Estimates for ideal, clean interfaces

ML-predicted r2SCAN+rVV10 run on Fm-3m ZrN(100) on Pm-3m Ca3PN(100) (remark: this method failed a lab check: work of separation) finished: work per unit area to separate the interface into two free surfaces = 1.69 J/m²
ML-predicted r2SCAN+rVV10 run on α-cristobalite-structured SiO2(001)–Be(0001) interface (remark: this method failed a lab check: a work of adhesion's change between two substrates) finished: reversible work per unit area to separate the interface into two free surfaces = 1.8 J/m²
ML-predicted r2SCAN+rVV10 run on NbSi2(11−21)–Zr(0001) interface (remark: this method has passed no lab check, and failed one on pairs that react) finished: reversible work per unit area to separate the interface into two free surfaces = 4.22 J/m²
ML-predicted r2SCAN+rVV10 run on α-V2C(010)/η′-Cu6Sn5(110) junction finished: work per unit area to separate the interface into two free surfaces = 3.2 J/m²
ML-predicted r2SCAN+rVV10 run on α-Pt2Si(112)/rhombohedral RbTmO2(10-11) junction (remark: this method failed a lab check: work of separation) finished: work per unit area to separate the interface into two free surfaces = 0.78 J/m²
ML-predicted r2SCAN+rVV10 run on Pm-3m SrTl(100) on P63mc PbI2(0001) [4H polytype] (remark: this method failed a lab check: work of separation) finished: work per unit area to separate the interface into two free surfaces = 1.19 J/m²
ML-predicted r2SCAN+rVV10 run on Pm-3m HoTl(100) on Fm-3m Co2FeAl(100) finished: work per unit area to separate the interface into two free surfaces = 3.8 J/m²
ML-predicted r2SCAN+rVV10 run on Pm-3m HoRh(110) on Fm-3m Ag(100) finished: work per unit area to separate the interface into two free surfaces = 2.38 J/m²
ML-predicted r2SCAN+rVV10 run on cubic Ir(111)/cubic SnTe(100) junction (remark: this method failed a lab check: work of separation) finished: work per unit area to separate the interface into two free surfaces = 2.09 J/m²
ML-predicted r2SCAN+rVV10 run on rhombohedral Zr3O(11-23)/cubic CoSi(100) junction finished: work per unit area to separate the interface into two free surfaces = 4.14 J/m²
ML-predicted r2SCAN+rVV10 run on P-31c Ti3O(0001) on C2/c Pd5B2(201) finished: work per unit area to separate the interface into two free surfaces = 4.78 J/m²
ML-predicted r2SCAN+rVV10 run on cubic Pd3Sn(100)/cubic SrMg(110) junction finished: work per unit area to separate the interface into two free surfaces = 2.83 J/m²
ML-predicted r2SCAN+rVV10 run on rhombohedral PtTe(0001)/rhombohedral NaNO3(0001) junction (remark: this method failed a lab check: work of separation) finished: work per unit area to separate the interface into two free surfaces = 0.19 J/m²
ML-predicted r2SCAN+rVV10 run on rhombohedral Ba2NF(10-14)/monoclinic ZnAs2(100) junction finished: work per unit area to separate the interface into two free surfaces = 1.05 J/m²
ML-predicted r2SCAN+rVV10 run on TiO2-ended SrTiO3(001)–Al(001) interface (remark: this method failed a lab check: a work of adhesion's change between two substrates) finished: reversible work per unit area to separate the interface into two free surfaces = 1.19 J/m²
ML-predicted r2SCAN+rVV10 run on cubic LaAlO3(110)/columbite CaNb2O6(010) junction finished: work per unit area to separate the interface into two free surfaces = 1.93 J/m²